ML estimates for possibly hypothetical materials.

* CaNiAgGe(211) surface in #123: an ML model of the study of adsorption in HSE06+D4 (starting from r²SCAN's structures) S adsorption energy (HSE06+D4) -2.45 eV
* amorphous Al66Ti20La10Hf4 oxide: ML-r²SCAN with HSE06's shift (remark: a learned potential made the glass; this method failed a lab check) estimated E_Tauc 4.50 eV